Estimates, from a fitted model

For each compound: ML-estimated dielectric constant; ML-estimated high-frequency dielectric constant; ML-estimated modulus of rigidity [GPa]; ML-estimated bulk modulus B [GPa]; ML-estimated energy gap [eV]
Nd$_{2}$MgTe$_{2}$PtO$_{10}$ | 14.7 4.35 52 105 2.72
Zn2SnSe4 | 10.4 6.9 21.1 37.9 1.77
CsNbS$_{3}$ (R3c) | 20.8 6.1 11.1 22.0 1.39
CsSr$_{2}$Li$_{2}$ZnH$_{9}$ | 9.9 3.72 23.2 28.1 3.76
HoTiNbO$_{6}$ | 25.6 4.87 71 158 3.66
Pr$_{1.2}$Sr$_{0.8}$MgIrO$_{6}$ | 17.2 6.8 60 148 0.45
Bi$_{0.4}$Dy$_{0.6}$VO$_{4}$ (I4$_{1}$/amd) | 20.3 4.58 42.9 123 2.76
BaDy$_{1.94}$Gd$_{0.06}$O$_{4}$ | 19.4 4.01 62 121 4.93